Estimated by a model fitted to DFT

compound & functional & remark & work of separation [J m-2] \\
\hline
ScPt(110) (Pm-3m)/PrBr$_3$(10-10) (P6$_3$/m) & ML-estimated r2SCAN+rVV10 & this method failed a lab check: work of separation & 0.62 \\
P21/c Ca3WO6(010) on Fm-3m NaCl(100) & ML-estimated r2SCAN+rVV10 & - & 0.71 \\
TaRu(101) (P4/mmm)/Co(10-11) (P6$_3$/mmc) & ML-estimated r2SCAN+rVV10 & - & 4.91 \\
BaMgF$_4$(010) (Cmc2$_1$)/BaZnO$_2$(10-12) (P3$_1$21) & ML-estimated r2SCAN+rVV10 & - & 0.93 \\
Pnma PtSi(011) on F-43m ZnSe(110) & ML-estimated r2SCAN+rVV10 & this method failed a lab check: work of separation & 0.95 \\
RuAl(110) (Pm-3m)/Ba$_3$In$_2$O$_6$(001) (I4/mmm) & ML-estimated r2SCAN+rVV10 & this method failed a lab check: work of separation & 1.42 \\
LuRh$_2$(110) (Fd-3m)/Mg$_2$Si(110) (Fm-3m) & ML-estimated r2SCAN+rVV10 & this method failed a lab check: work of separation & 3.07 \\
PtCoO$_2$(0001) (R-3m)/LiPb(10-11) (R-3m) & ML-estimated r2SCAN+rVV10 & - & 3.88 \\
Ag$_2$SO$_4$(011) (Fddd)/Ba$_2$MgWO$_6$(110) (Fm-3m) & ML-estimated r2SCAN+rVV10 & - & 0.87 \\
Co$_2$MnAl(110) (Fm-3m)/SrHg(100) (Pm-3m) & ML-estimated r2SCAN+rVV10 & - & 2.18 \\
Na(111) (Im-3m)/TaON(100) (P2$_1$/c) & ML-estimated r2SCAN+rVV10 & this method failed a lab check: work of separation & 1.24 \\
TaB$_2$(0001) (P6/mmm)/ZnO(0001)A (P6$_3$mc) & ML-estimated r2SCAN+rVV10 & this method failed a lab check: work of separation & 4.2 \\
NiAl(110)/MoB(112) & ML-estimated r2SCAN+rVV10 & this method has passed no lab check, and failed one on pairs that react & 3.49 \\
Hf(0001)/HfN(110) & ML-estimated r2SCAN+rVV10 & this method has passed no lab check, and failed one on pairs that react & 3.76 \\
P4/mmm CuAu(001) on Pnna BiTaO4(010) & ML-estimated r2SCAN+rVV10 & this method failed a lab check: work of separation & 1.16 \\
GaAsO$_4$(0001) (P3$_1$21)/MgBr$_2$(0001) (P-3m1) & ML-estimated r2SCAN+rVV10 & - & 0.27 \\
Cu$_2$SnTe$_3$(101) (Imm2)/Cu$_2$GeTe$_3$(101) (Imm2) & ML-estimated r2SCAN+rVV10 & - & 0.81 \\
I4/mmm HfH2(101) on Pnma Cr3C2(100) & ML-estimated r2SCAN+rVV10 & - & 3.43 \\
Ti$_3$SiC$_2$(0001) (P6$_3$/mmc)/Ba$_2$BiSbO$_6$(10-11) (R-3) & ML-estimated r2SCAN+rVV10 & this method failed a lab check: work of separation & 3.8 \\
GaN(11-20) (P6$_3$mc)/AgAuF$_4$(100) (I4/mcm) & ML-estimated r2SCAN+rVV10 & - & 1.84 \\
Ta$_5$N$_6$(10-10) (P6$_3$/mcm)/LaBO$_3$(101) (Pnma) & ML-estimated r2SCAN+rVV10 & this method failed a lab check: work of separation & 1.97 \\
Ti$_2$AlN(0001) (P6$_3$/mmc)/Mg$_3$P$_2$O$_8$(011) (P2$_1$/c) & ML-estimated r2SCAN+rVV10 & this method failed a lab check: work of separation & 1.12 \\
Sc(0001) on SiC(11−20) (4H structure) & ML-estimated r2SCAN+rVV10 & this method failed its lab check & 4.16 \\
CuTe(001) (Pmmn)/ZrC(100) (Fm-3m) & ML-estimated r2SCAN+rVV10 & - & 0.54 \\
CuScO$_2$(11-22) (P6$_3$/mmc)/LiBr(110) (Fm-3m) & ML-estimated r2SCAN+rVV10 & - & 0.99 \\
ScRh$_3$(111) (Pm-3m)/Ta$_3$AlC$_2$(0001) (P6$_3$/mmc) & ML-estimated r2SCAN+rVV10 & - & 5.19 \\
FePd(001) (P4/mmm)/ZnO(11-20) (P6$_3$mc) & ML-estimated r2SCAN+rVV10 & this method failed a lab check: work of separation & 2.64 \\
RbCaF$_3$(110) (Pm-3m)/BeO(10-10) (P6$_3$mc) & ML-estimated r2SCAN+rVV10 & - & 0.93 \\
ScGe$_2$(021) (Cmcm)/Ti$_5$Si$_3$(10-11) (P6$_3$/mcm) & ML-estimated r2SCAN+rVV10 & - & 2.93 \\
P4/mcc NbTe4(110) on R-3m Bi(01-12) & ML-estimated r2SCAN+rVV10 & - & 0.34 \\
PtTe(0001) (R-3m)/SrCaGe(100) (Pnma) & ML-estimated r2SCAN+rVV10 & this method failed a lab check: work of separation & 0.99 \\
Co$_2$B(101) (I4/mcm)/Pd$_3$Sn(100) (Pm-3m) & ML-estimated r2SCAN+rVV10 & - & 3.69 \\